Estimates, from a fitted model

For each compound: ML-estimated dielectric constant; ML-estimated highest Γ-point phonon frequency [cm^-1]
FO2Sb | 12, 891
Tl3P0.9As0.1O4 | 16, 991
rhombohedral Ag7P6Se13 [R3] | 14, 436
ClGaH6O4 | 5.5, 3638
Ba2CaGe2O7 | 10, 833
LiH2ClO5 | 5.7, 2891
copper diiodide (CuI2) | 7.9, 184
LaSiAsO6 | 12, 922
DyNbO6Ti | 27, 867
Mn2O6TaY | 21, 766
Bi3Ce4O12Sc | 35, 651
B6O26Rb7Ta3W2 | 17, 1336
cubic Sr2Y0.95Dy0.05NbCe0.016O6.032 [Fm-3m] | 34, 815
Br3Sc2 | 10, 283
ILaO3S | 10, 985
LiMg4Mo2N7 | 11, 959